a-PBOx (P:B = 96:4) | ML-r2SCAN+rVV10 (remark: a learned potential made the glass) | ρ: 2.56 g cm⁻³
amorphous Co60Fe18Mo15B7 | ML-DFT-r2SCAN (remark: a learned potential made the glass) | ρ: 8.80 g cm⁻³
a-Al0.54Ti0.36Nb0.1Ox | ML-r2SCAN+rVV10 (remark: a learned potential made the glass) | ρ: 3.70 g cm⁻³
a-Sb–Se (11 at.% Sb and 89 at.% Se) | ML-r2SCAN+rVV10 (remark: a learned potential made the glass) | ρ: 4.49 g cm⁻³
Ni–Y–Ta amorphous alloy (66 at.% Ni, 20 at.% Y and 14 at.% Ta) | ML-DFT-r2SCAN (remark: a learned potential made the glass) | ρ: 9.02 g cm⁻³
amorphous Sb63Pb29Ca8 oxynitride with 40% N | ML-r2SCAN+rVV10 (remark: a learned potential made the glass) | ρ: 6.30 g cm⁻³
amorphous Hf53In47 oxide | ML-r2SCAN+rVV10 (remark: a learned potential made the glass) | ρ: 8.28 g cm⁻³
a-Hf0.44Si0.36Ta0.2Ox | ML-r2SCAN+rVV10 (remark: a learned potential made the glass) | ρ: 6.28 g cm⁻³
a-WSiOx (W:Si = 83:17) | ML-r2SCAN+rVV10 (remark: a learned potential made the glass) | ρ: 4.91 g cm⁻³
a-Sn0.61Zn0.24Al0.08In0.07Ox | ML-r2SCAN+rVV10 (remark: a learned potential made the glass) | ρ: 6.25 g cm⁻³
a-Sn0.71Si0.16Ga0.13Ox | ML-r2SCAN+rVV10 (remark: a learned potential made the glass) | ρ: 5.75 g cm⁻³
a-Y–As–Te–Se (33 at.% Y, 32 at.% As, 17 at.% Te and 18 at.% Se) | ML-r2SCAN+rVV10 (remark: a learned potential made the glass) | ρ: 5.33 g cm⁻³
amorphous Ti60Al40 | ML-DFT-r2SCAN (remark: a learned potential made the glass) | ρ: 3.94 g cm⁻³
a-ZrBaOx (Zr:Ba = 80:20) | ML-r2SCAN+rVV10 (remark: a learned potential made the glass) | ρ: 5.37 g cm⁻³
amorphous germanium silicon oxide (Si/(Ge+Si) = 0.26) | ML-r2SCAN+rVV10 (remark: a learned potential made the glass) | ρ: 3.26 g cm⁻³
a-Si0.65Ti0.21Na0.14Ox | ML-r2SCAN+rVV10 (remark: a learned potential made the glass) | ρ: 2.51 g cm⁻³